Estimates, from a fitted model

# ML-estimated band gap [electron-volts]
K0.418Li1.672Zn1.06Ge0.95Se4: 2.1
KGeIO4: 3.7
Al2PdBr8 (C2/m, no. 12): 2.4
CaAg2GeO4: 2.3
Sc0.92In0.08CoCa0.03O2: 2.4
Sn0.75Ge0.25Te: 0.34
PrZnP0.4As0.6O: 1.8
Cs3Sb0.93Bi1.07Cl9: 2.8
NbSnS3 (P21/c, no. 14): 0.74
N1.4P0.6H8CuLi4O4: 3.5
C0.92B0.08: 3.6
Sr2LuPO6 (Fm-3m, no. 225): 6.0
Na2KAlH6: 4.1
Tl8GeSe6: 0.9
Ag4Ir0.2Ru0.8O4: 0.9
Tm0.6Dy0.4VO4: 3.6
I6C2SeSBr2: 2.0
In0.8Ga0.2P: 1.6
BaPdF1.5I4.5: 1.3
Li0.4Na0.6SbSe2: 1.1
Y2ReNiO6: 1.3
ZnS3: 2.5
Ag2Al2GeS6 (Cc, no. 9): 2.9
Tm1.85Sc0.15O3: 5.5
SrCe2CoO5: 2.1
KBi3(BrSe2)2: 1.2
NaScW2O8: 4.2
Cd0.81Cu0.19O (Fm-3m): 2.0
Tl3NbS4: 2.2
KNa5Te3: 2.4
Cd0.99Mg0.01S: 2.5
AgAsCdS2.97Te0.03: 2.1